At the ML-r2SCAN+rVV10 level, a cubic PbS(100)/orthorhombic Au₂O₃(010) junction, fit 2 (remark: this method failed a lab check) shows a W_sep of 1.9 J/m².